Machine-learning estimates, not calculations

According to surrogate r2SCAN+rVV10, LuS(100) grown on Ta₄AlC₃(0001) has a work of separation of 2.31 J/m².